Compound	Space group	System	Method	Remark	Result
GeS(100) (Pnma) contacted by BaMoO3(100) (Pm-3m)	-	-	ML-r2SCAN+rVV10 with HSE06 band edges	this method failed a lab check	φBn 0.4 eV
W0.77Si0.11Zr0.07Co0.05 glass	-	-	ML-r2SCAN meta-GGA	a learned potential made the glass; the modulus is about 15% above a fully relaxed glass's	Young's modulus (Y) 207 GPa
monolayer BiOBr on Td-WTe2	-	-	ML-r2SCAN+rVV10 with HSE06 band edges	this method failed a lab check	φBn -0.2 eV
ZrPd6Zn3	P63mc	-	ML-r2SCAN meta-GGA	-	predicted Eg 0.0 eV
chalcopyrite ZnSiSb2	-	(100) face	ML-r2SCAN+rVV10	-	VBM depth below vacuum 4.8 eV
Al1 Mn1 Si1	Fdd2	-	ML-r2SCAN, quasi-harmonic to first order	-	mean linear thermal expansion coefficient at 300 K from r2SCAN 9 ×10⁻⁶ K⁻¹
ZrHfGeOx glass (Zr:Hf:Ge = 86:8:6)	-	-	ML-r2SCAN+rVV10	a learned potential made the glass	mass density ρm 5.8 g cm⁻³
F7 Pb1 Ta1	P21/m	-	ML-r2SCAN meta-GGA	-	electron effective mass 6 m_0